a-SiO2/a-HfO2 interface with La–Sc oxide interlayer (cation ratio 75:25) by ML-DFT-r2SCAN (remark: a learned potential made the glass; this method failed a lab check; the HfO2 is largely crystalline) => shift in threshold voltage -0.540 V